# Surrogate-model predictions for materials that may not exist (not first-principles results)

[ML-r2SCAN+rVV10] ClO₂SbZn (space group P2₁/m, monoclinic): formation enthalpy = -1.49 eV atom⁻¹
[ML-r2SCAN] Sc2GeC (space group P4/mmm): formation enthalpy = -0.68 eV atom⁻¹
[ML-r2SCAN+rVV10] PdTe3 (space group P2/m): predicted band gap = 0.00 eV
[ML-r2SCAN+rVV10] film of orthorhombic Bi₂SiO₅(110) on hexagonal ZnO(0001)A (remark: this method failed a lab check): work of separation W_sep = 1.69 J/m²
[ML-HSE06] Al₄Se₈Si (space group F-43m, cubic), Se-on-Al antisite defect (Se_Al) (remark: further charges may be stable): trap level E_t − E_v (0/1-) = 0.91 eV
[ML-r2SCAN+rVV10] BeLaPS (space group P-1, triclinic), for T = 300 K: lattice thermal conductivity without isotope scattering = 5.3 W m⁻¹ K⁻¹
[ML-r2SCAN] LiMg2InS4 (space group I-42m), Li and Mg on each other's sites, charge: 0: formation energy of a pair of neighbouring anti-site defects = 0.49 eV
[ML-r2SCAN with HSE06 band edges] CuFe₃O₁₄Rh₂S₂ (space group R3, rhombohedral), interstitial H (Hᵢ) (remark: further charges may be stable): trap level E_t − E_v (1+/0) = 1.47 eV
[ML-r2SCAN+D3] amorphous silicon-antimony-selenium-sulfur (40 at.% Si, 6 at.% Sb, 27 at.% Se and 27 at.% S) (remark: a learned potential made the glass): predicted E_g (without band tails) = 2.07 eV
[ML-r2SCAN+rVV10 with HSE06 band edges] P63/mmc AgCoO2(0001) on P42/mnm SnO2(100), fit 2: valence band offset E_v(AgCoO₂) − E_v(SnO₂) = 1.99 eV
[ML-r2SCAN+rVV10 with HSE06 band edges] Rh(001)/K-terminated KMgF₃(001) stack: electron barrier height = 5.71 eV
[ML-r2SCAN+rVV10] Zn(0001)/TiO2-terminated BaTiO₃(001) stack (remark: this method failed a lab check): work of separation W_sep = 0.76 J/m²